Estimated by a model fitted to DFT

1. Nb2B3(010) on YVO4(100): estimated r2SCAN+rVV10 (remark: this method failed a lab check: work of separation) interfacial work of separation 1.7 J/m2
2. R-3c AlF3(01-12) on R-3m NaHF2(01-12): estimated r2SCAN+rVV10 interfacial work of separation 1.1 J/m2
3. P-62m Pd2Ge(10-10) on Pnma NaMgF3(101): estimated r2SCAN+rVV10 (remark: this method failed a lab check: work of separation) interfacial work of separation 0.5 J/m2
4. Au(111) on Ba3As2O8(0001): estimated r2SCAN+rVV10 (remark: this method failed a lab check: work of separation) interfacial work of separation 0.5 J/m2